Rough figures, taken from calculations and perturbed at random

o-hafnium dioxide in Pca2_1, orthorhombic, Ta on the Hf site adjacent to a H interstitial defect / approximate HSE06 / charge-state transition level (3-/2-) referenced to the VBM 5.31 eV
ordered Hf0.5Zr0.5O2 in Pc, monoclinic, Mg on the Hf site adjacent to a H interstitial defect, compositionally ordered alloy / approximate HSE06 (remark: the host may rearrange around Mg_Hf–H_i(+2); a lower state of Mg_Hf–H_i(+2) may be missing; the host may rearrange around Mg_Hf–H_i(+1)) / charge-state transition level (+/2+) referenced to the VBM 0.3 eV